{"formula": "CsC6O3NH4", "sg": "P21/c", "case": "Sr on Cs's site", "xc": "ML-r2SCAN with HSE06 band edges", "remark": "further charges may be stable", "(0/-1) acceptor level above the valence band [eV]": 3.61}
{"formula": "tantalum nickel sulfide (Ta₂Ni₃S₈)", "sg": "No. 55", "case": "Cl_{S} defect", "xc": "ML-HSE06 hybrid DFT", "remark": "further charges may be stable", "(0/-1) acceptor level above the valence band [eV]": 1.23}
{"formula": "zirconium sulfide (ZrS₂)", "sg": "No. 166", "case": "Dy_{Zr} defect", "xc": "ML-HSE06 hybrid DFT", "remark": "further charges may be stable; 4f levels left out", "(0/-1) acceptor level above the valence band [eV]": 0.01}
{"formula": "copper indium sulfide (CuInS₂)", "sg": "No. 122", "case": "Zn_{In} defect", "xc": "ML-r2SCAN with HSE06 band edges", "remark": "further charges may be stable", "(0/-1) acceptor level above the valence band [eV]": 0.05}